Estimates, from a fitted model

# ML-estimated total thermal conductivity [W/(m K)]; ML-estimated average volume per atom [Å³]; ML-estimated characteristic Debye temperature [K]
O2P = 5.0 13.53 350
FeS2Zn = 4.8 19.28 310
Na4P2Zn (R-3m) = 2.4 25.5 290
GaRbTe2 = 1.2 35.5 150
P7Re3 = 18 14.59 560
H0.4416F0.0184AsO2 = 1.7 13.66 260
InKO2 (Pna2_1) = 5.5 16.87 320
AgS2V = 0.9 17.02 250
Fe0.7S8Co8.3 = 7.1 14.21 430
Mn3Si1.98Ge0.02Te6 = 1.7 27.6 160
Ba2PbMnO6 = 2.0 14.01 360
RbY(MoO4)2 = 2.6 15.80 290
Mg0.9Ni0.1SiN2Yb0.02O0.03 = 13 10.92 800
BaNa2SiSe4 = 1.0 27.4 210
GeO3 (P2_1/m) = 7.4 13.45 380
WS1.6Se0.4 = 55 18.26 250